{"formula": "tetragonal Pt12Si5 (platinum silicide)", "sg": "I4/m", "xc": "ML-DFT-r2SCAN", "ρλ product along the least favorable axis [×10⁻¹⁶ Ω m²]": 25.1}
{"formula": "rhombohedral HfPScTe", "sg": "R3m", "xc": "ML-DFT-r2SCAN", "ρλ product along the least favorable axis [×10⁻¹⁶ Ω m²]": 136}
{"formula": "orthorhombic Mn2SnSi (manganese tin silicide)", "sg": "Pmmm", "xc": "ML-DFT-r2SCAN", "ρλ product along the least favorable axis [×10⁻¹⁶ Ω m²]": 24.5}
{"formula": "AgIn4V7", "sg": "P-3m1", "xc": "ML-DFT-r2SCAN", "ρλ product along the least favorable axis [×10⁻¹⁶ Ω m²]": 69}
{"formula": "monoclinic Ag-Zn compound AgZn2", "sg": "Cm", "xc": "ML-DFT-r2SCAN", "ρλ product along the least favorable axis [×10⁻¹⁶ Ω m²]": 11.0}
{"formula": "rhombohedral Ga-Cu-Sn compound Ga9Cu16Sn3", "sg": "R-3", "xc": "ML-DFT-r2SCAN", "ρλ product along the least favorable axis [×10⁻¹⁶ Ω m²]": 18.5}
{"formula": "orthorhombic La-Ir-In compound LaIrIn3", "sg": "Pnma", "xc": "ML-DFT-r2SCAN", "ρλ product along the least favorable axis [×10⁻¹⁶ Ω m²]": 45.3}
{"formula": "monoclinic Ca8PdN2 (calcium palladium nitride)", "sg": "C2/m", "xc": "ML-r2SCAN+rVV10", "ρλ product along the least favorable axis [×10⁻¹⁶ Ω m²]": 53}
{"formula": "hexagonal La-Co-Pt-Zn compound La3Co2PtZn3", "sg": "P-62m", "xc": "ML-DFT-r2SCAN", "ρλ product along the least favorable axis [×10⁻¹⁶ Ω m²]": 29.3}
{"formula": "rhombohedral Sc-Co-Cu-Al compound Sc4CoCu2Al", "sg": "R-3m", "xc": "ML-DFT-r2SCAN", "ρλ product along the least favorable axis [×10⁻¹⁶ Ω m²]": 21.3}
{"formula": "orthorhombic Ba-Ga-Al compound Ba2Ga3Al", "sg": "Fmmm", "xc": "ML-DFT-r2SCAN", "ρλ product along the least favorable axis [×10⁻¹⁶ Ω m²]": 64}
{"formula": "tetragonal Ag3Ce3Cu16Si2W", "sg": "P4mm", "xc": "ML-DFT-r2SCAN", "ρλ product along the least favorable axis [×10⁻¹⁶ Ω m²]": 36.9}
{"formula": "monoclinic Al-Fe-Ni-Mo compound Al18Fe3Ni3Mo4", "sg": "Cm", "xc": "ML-DFT-r2SCAN", "ρλ product along the least favorable axis [×10⁻¹⁶ Ω m²]": 89}
{"formula": "HfScZnCo", "sg": "P4/mmm", "xc": "ML-DFT-r2SCAN", "ρλ product along the least favorable axis [×10⁻¹⁶ Ω m²]": 25.8}
{"formula": "orthorhombic Ca-Co-Be compound CaCoBe2", "sg": "Cmcm", "xc": "ML-DFT-r2SCAN", "ρλ product along the least favorable axis [×10⁻¹⁶ Ω m²]": 34.9}
{"formula": "hexagonal Ba3BiIr2O9 (barium bismuth iridium oxide)", "sg": "P6_3/mmc", "xc": "ML-r2SCAN+U", "ρλ product along the least favorable axis [×10⁻¹⁶ Ω m²]": 194}